Machine-learning estimates for real and hypothetical materials

[ML-DFT (r2SCAN)] BaMgZn2Ga2 [P-3m1]: ħω_p,min = 3.89 eV
[ML-DFT (r2SCAN)] La2Zn3Fe4Cu6 [Pmma]: ħω_p,min = 2.26 eV
[ML-DFT (r2SCAN)] Sc3HfZn2 [P4/mmm]: ħω_p,min = 2.25 eV
[ML-r²SCAN+rVV10] Ba3MgBi2 [Pnma]: ħω_p,min = 0.45 eV
[ML-DFT (r2SCAN)] HfAlIrIn [I-4m2]: ħω_p,min = 2.77 eV
[ML-DFT (r2SCAN)] Zr2Ti2Y3 [C2/m]: ħω_p,min = 1.67 eV
[ML-DFT (r2SCAN)] Hf4FeCu4C2S5 [P4/mmm]: ħω_p,min = 1.05 eV
[ML-DFT (r2SCAN)] YbMgSc4Rh7 [P4/mmm]: ħω_p,min = 4.52 eV
[ML-DFT (r2SCAN)] La2MnFeSi4 [Amm2]: ħω_p,min = 1.41 eV
[ML-DFT (r2SCAN)] Sc2Sb4InSn3 [P-4m2]: ħω_p,min = 2.04 eV
[ML-DFT (r2SCAN)] Ca2Mg7Tl3Ga4Ni2 [P63/mmc]: ħω_p,min = 2.74 eV
[ML-DFT (r2SCAN)] WTa8 [I4/mmm]: ħω_p,min = 6.67 eV
[ML-DFT (r2SCAN)] RhCoAu [P-3m1]: ħω_p,min = 3.70 eV
[ML-DFT (r2SCAN)] V4W5Cr [P4/mmm]: ħω_p,min = 5.98 eV
[ML-DFT (r2SCAN)] RaAu [Pnma]: ħω_p,min = 2.46 eV
[ML-DFT (r2SCAN)] La16Al8Ni7Sn21Ge7Ir15 [P4/mmm]: ħω_p,min = 1.45 eV
[ML-DFT (r2SCAN)] MgPdGa [Pnma]: ħω_p,min = 4.71 eV
[ML-DFT (r2SCAN)] Sr9In4H [I4/m]: ħω_p,min = 1.46 eV
[ML-DFT (r2SCAN)] CaRuAl2 [Cmcm]: ħω_p,min = 2.64 eV
[ML-DFT (r2SCAN)] CaRh2Si [Cmcm]: ħω_p,min = 2.34 eV
[ML-DFT (r2SCAN)] Ca2Pd3IrSi4 [P-4m2]: ħω_p,min = 2.74 eV
[ML-DFT (r2SCAN)] SrMg4Si [Pmma]: ħω_p,min = 2.22 eV
[ML-DFT (r2SCAN)] V2WC6 [P6/mmm]: ħω_p,min = 2.55 eV
[ML-DFT (r2SCAN)] CaBaPdSi2 [C2/m]: ħω_p,min = 1.51 eV